These notes report only estimates from a machine-learned model of what the named methods would give, not calculations or measurements. Some random noise has been added.

Result for the V(110)/rock salt-type NaF(001) boundary decorated with an amount of N equivalent to 2/3 ML (remark: not checked against measurements), ML-r2SCAN level, relaxed separation energy per unit area: 0.6 J/m2.
Evaluating the relaxed separation energy per unit area for the Cd(0001)/Al2O3(100) (β-gallia structure) junction incorporating 10.2 atoms of B per square nanometre (remark: this method failed a lab check: a work of adhesion's change between two substrates) with ML-r2SCAN+rVV10 gives 0.4 J/m².
The value we adopt for the ML-r2SCAN+rVV10 relaxed work of separation (cost per unit area of detaching the film, with the impurity on the more favourable face) of an interface holding a sheet density of 6.3e14 Mg atoms per cm² between Ir(001) and Fe2P-type Pd2Si(10-11) (remark: this method has passed no lab check, and failed one on pairs that react) is 3.4 J/m².
Turning to the W(110)/cubic perovskite-type SrMoO3(110) boundary decorated with 1.0e15 atoms/cm² of N (remark: this method has passed no lab check, and failed one on pairs that react), the ML-r2SCAN+rVV10 relaxed film-substrate work of separation amounts to about 2.1 J/m2.
In the case of Ga(010) on WSi2(101) (molybdenum disilicide structure) with Ti at 13.6 atoms per nm² trapped beneath the film (remark: this method has passed no lab check, and failed one on pairs that react), the interfacial work of separation from ML-r2SCAN+rVV10 is about 4.0 J/m2.
Note that the ML-r2SCAN+rVV10 work of separation after relaxation for an overlayer of CuAu(101) on SiC(11-20) (4H structure) with an amount of H equivalent to 0.44 ML at the buried interface (remark: this method failed its lab check) is 1.3 J/m².
For HfO2(111) (baddeleyite structure) covered first with 11.3 atoms/nm² of Zr and then with Ir(111) (remark: not checked against measurements), the relaxed separation work (lower of the values for leaving the impurity on the film or on the substrate) at the ML-r2SCAN level of theory is 1.7 J/m2.
